Please note that all values here are machine-learned estimates of the indicated method's results, not actual calculations or measurements. Some random noise has been added.

For a system consisting of the $\mathrm{Te_{P}}$–$\mathrm{N_{P}}$ pair in 3C-GaP, the ML-HSE06 binding energy E$_{b}$ (neutral pair from neutral constituents, > 0 is attractive) is 0.64 eV.
With the ML-r²SCAN+rVV10 functional, the relaxed film-substrate work of separation for ruthenium(0001) in contact with cadmium fluoride (111) across an interface containing Cl impurities at 3.4e14 cm⁻² (remark: this method failed a lab check: a work of adhesion's change between two substrates) works out to 0.80 J/m².
Going by ML-r2SCAN, the interfacial segregation energy for B on the Si sublattice at the interface of Au2Ga on silicon(100) (remark: an idealized interface) should be -0.29 eV.
Note that the ML-HSE06 binding energy (positive if they attract) (between neutral defects) for the $\mathrm{Bi_{Si}}$-$\mathrm{Zn_{i}}$ complex in diamond cubic silicon (Fd-3m) is 0.4 eV.
Property: best-site segregation energy; system: substitutional As at the SiGe(100) face beneath a layer of a-ScTaO4 (remark: an idealized interface; a learned potential made the glass); ML-r2SCAN value: -0.1 eV.
With exchange and correlation described by ML-r2SCAN, the interfacial segregation energy (energy at the preferred interface site, taking the semiconductor interior as zero) for Ru at an interstitial site at the interface of SiGe(100) with an overlayer of trichromium silicide (A15) (remark: an idealized interface) is -2.8 eV.
For the cumulative binding energy of a cluster of two Sb and two Te substituted next to a vacancy in diamond cubic silicon (Fd-3m) (remark: all defects neutral), ML-HSE06 yields 8.7 eV.
Turning to In on Zn's site next to Sb on Te's site in ZnTe (F-43m), the ML-HSE06 binding energy of the complex (energy released on pairing) for neutral defects amounts to 2.07 eV.
For the Ti–Al complex (Ti_i–Al_i) in zinc blende ZnS, the complex binding energy for neutral pair from neutral constituents (> 0 is attractive) at the ML-HSE06 level of theory is 1.70 eV.
For reference, the ML-HSE06 binding energy Eb (neutral pair from neutral constituents, positive if bound) for Cl_O–As_O in anatase TiO2 is 2.71 eV.
Based on ML-HSE06, the binding energy of the complex (neutral defects, energy cost of separating the pair) for the Sᵢ-Ba(In) complex in indium gallium zinc oxide (#10, chemically ordered alloy) is estimated at 1.3 eV.
ML-HSE06 puts the binding energy (positive if they attract) (between neutral defects) for Sn on Y's site next to interstitial Nb in cubic Y2O3 (Ia-3) at 2.1 eV.
This section concerns H at an interstitial site in the interfacial region of pentaniobium trisilicide (relaxed from COD 1528784)/germanium(111) (remark: an idealized interface), whose interfacial dopant segregation energy in ML-r2SCAN is -1.5 eV.
The predicted bulk-to-interface segregation energy for P at a site normally held by Si at the interface of Zr5Ge3 on silicon(110) (remark: an idealized interface), using ML-r2SCAN, is -1.74 eV.
If you need the binding energy (positive if they attract) (between neutral defects) for Ca(Si)-Hᵢ in zinc-blende SiC, ML-HSE06 gives about 2.72 eV.
Note that the ML-r2SCAN bulk-to-interface segregation energy for substitutional S on the Si site at an interface site in the tungsten/silicon(110) stack (remark: an idealized interface) is -2.2 eV.
Note that the ML-r2SCAN solute segregation energy (energy with the dopant at its preferred interface site less that with it in the semiconductor) for trivanadium silicide on SiGe(110) with the Na_i defect at the interface (remark: an idealized interface) is -1.7 eV.
